the Sn(101)/SrS(100) contact was studied in ML-r2SCAN+rVV10 with HSE06 band edges (remark: this method failed a lab check), where its n-SBH equals 1.28 eV.

Within ML-DFT-r2SCAN, the (102) surface of InClCe2O5 in I4/mcm is found to have a VBM depth below vacuum of 6.28 eV.

Within ML-DD-RSH-CAM, S on Sb's site in DyPtSb in F-43m (remark: further charges may be stable; 4f levels left out) is found to have a transition level ε(0/+) measured from the VBM of 0.60 eV.

Within ML-DFT-r2SCAN, Ti2Nb in Cmme is found to have a ΔHf of 0.09 eV/atom.

Within ML-DFT-r2SCAN, Cd3GeO4 in P-43n is found to have a predicted VBM–CBM gap of 0.00 eV.

Substitutional Ni on the Cu site (Ni(Cu)) in CdCu2SiTe4 in I-42m was studied in ML-r2SCAN+rVV10 with HSE06 band edges (remark: further charges may be stable), where its transition level ε(-/0) measured from the VBM equals 1.11 eV.

SrSnSb2 in I-42d was studied in ML-r2SCANh (remark: without LO-TO splitting), where its highest-frequency Γ mode without LO–TO splitting equals 185 cm-1.

Within ML-RPBE, the (01-12) surface plane of PbHf3N in P-3m1 is found to have a DFT (RPBE) adsorption energy for O* of -2.74 eV.

Co(0001) on CaTiO3(100) (orthorhombic perovskite structure) was studied in ML-r2SCAN+rVV10 with HSE06 band edges, where its n-SBH equals 0.17 eV.

glassy As38S9Sb26Te27 was studied in an ML model of a learned potential, where its density equals 5.36 g cm⁻³.

Within ML-DFT-r2SCAN, paired In-on-Ba and Ba-on-In antisites in In5Ag3Ba2 in P-4m2 (charge: 0) is found to have an antisite pair formation energy (nearby sites) of 1.56 eV.

Within ML-DFT-HSE06, glassy As15Ge11S74 (remark: a learned potential made the glass) is found to have a predicted electronic band gap ignoring tail states of 3.02 eV.

P21/c Mg3P2O8(011) on F-43m ZnSe(100), fit 2 was studied in ML-r2SCAN+rVV10 with HSE06 band edges, where its valence-band edge of Mg3P2O8 above that of ZnSe equals -3.59 eV.

Within ML-DFT-r2SCAN, the SiO2/CaMg interface (remark: a learned potential made the glass) is found to have an unrelaxed W_sep of 2.52 J/m2.

Within ML-DFT-r2SCAN, Np2SnCs3O9 in P-3m1 is found to have a me* of 6.5 mₑ.

glassy Al0.63Si0.26La0.11OxNy (N/(N+O) = 0.2) was studied in ML-DFT-HSE06 (remark: a learned potential made the glass), where its predicted band gap (tail states included) equals 4.41 eV.

A neutral S vacancy defect (Vac(S)) in In2Li8As2S3 in P-3m1 (S-rich) was studied in ML-DFT-r2SCAN, where its formation energy equals 4.94 eV.

Within ML-DFT-r2SCAN, melilite-type Be2Y2GeO7 is found to have a static dielectric constant of 11.8.

Within ML-DFT-HSE06, glassy Si0.58Al0.29Ta0.13O1.92 (remark: a learned potential made the glass) is found to have a predicted band gap (tail states included) of 5.12 eV.

A dilute Ge solute in Sb in R-3m was studied in ML-r2SCAN+rVV10, where its solution energy E_sol (elemental solute reference) equals 0.27 eV.

Within ML-r2SCAN+rVV10, C15H11AsOS2 in C2/m is found to have a predicted VBM–CBM gap of 2.41 eV.

Within ML-r2SCAN and r2SCAN+rVV10, Sr2SnSe4 in Ama2 is found to have an electronic dielectric constant of 5.63.

Within ML-r2SCAN+rVV10, the NaTaCl6 bilayer (remark: this method failed a lab check) is found to have a reversible work of separation per unit interface area of 0.217 J/m2.

Within ML-r2SCAN+rVV10, amorphous Ge42Sb17Te41 (remark: a learned potential made the glass) is found to have a density of 5.62 g cm⁻³.

Ga3WN5 in P21 was studied in ML-G0W0 with spin-orbit coupling, where its predicted VBM–CBM gap equals 2.99 eV.

BaSrMg2Ti2Zn2O16 in R-3 (at 300 K) was studied in ML-DFT-r2SCAN, where its isotopically pure κph equals 3.3 W/(m K).

Al8Y3Ca in R3m was studied in ML-DFT-r2SCAN, where its predicted VBM–CBM gap equals 0.00 eV.

glassy As47Ge13Sb5Se35 was studied in an ML model of a learned potential, where its density equals 4.51 g cm⁻³.

NiIr2Rh8 in C2/m was studied in ML-DFT-HSE06, where its predicted VBM–CBM gap equals 0.00 eV.

Within ML-DFT-r2SCAN, the (311) surface plane of ZrN in Fm-3m is found to have an E_vac − EF of 2.70 eV.

Within ML-HSE06+SOC, the InGaAs (In fraction 0.5)/GaP heterojunction grown on GaAs(001) (remark: this method failed a lab check) is found to have a conduction-band edge of GaP above that of In0.5Ga0.5As of 0.38 eV.

Na3U4O12 in Im-3 was studied in ML-DFT-r2SCAN, where its predicted VBM–CBM gap equals 0.00 eV.